1. SiO2/HfO2 (amorphous, oxide dipole layer with Gd/Sc = 50/50, Gd + Sc dose: 10.9×10¹⁴ atoms/cm²): ML-r2SCAN (remark: a learned potential made the glass; this method failed a lab check; the HfO2 is largely crystalline) ΔVth -0.30 V
2. Ti3Rh [Pm-3n]: ML-r2SCAN (remark: without LO-TO splitting) highest optical phonon frequency at Γ 295 cm-1
3. Pt(110)–ML BiOBr interface: ML-r2SCAN+rVV10 with HSE06 band edges (remark: this method failed a lab check) electron barrier height -0.2 eV
4. CdGaAsSe [R3m], arsenic vacancy: ML-DD-RSH-CAM (remark: further charges may be stable) donor level (1+/0) above Ev 1.0 eV
5. amorphous SiO2/HfO2 with a mixed-oxide dipole layer (75% In, 25% C): ML-r2SCAN (remark: a learned potential made the glass; this method failed a lab check; the HfO2 is largely crystalline) ΔVth -0.16 V
6. SmNi3Ge3 [I4/mmm], (103) surface: ML-RPBE adsorption energy of atomic carbon at the GGA-RPBE level 2.9 eV
7. hexagonal MoN(10-10) on top of monoclinic Ga2O3(100): ML-r2SCAN+rVV10 with HSE06 band edges (remark: this method failed a lab check) electron barrier height 0.1 eV
8. monolayer MoSi2N4 on NbC(100): ML-r2SCAN+rVV10 with HSE06 band edges (remark: this method failed a lab check) electron barrier height 0.0 eV
9. CdZnSe2 [P3m1], F on Se's site: ML-DD-RSH-CAM (remark: further charges may be stable) donor level (1+/0) above Ev 2.2 eV
10. double-layer La2TeI2: ML-r2SCAN+rVV10 (remark: this method failed a lab check) W_sep 0.21 J m-2
11. ZnPd2Si(1 3 0) surface [Cmcm]: ML-r2SCAN r2SCAN Ead(NH2) -0.5 eV
12. Ti2Pd3/InAlP2(110): ML-r2SCAN with HSE06 band edges (remark: this method failed a lab check) electron barrier height 1.0 eV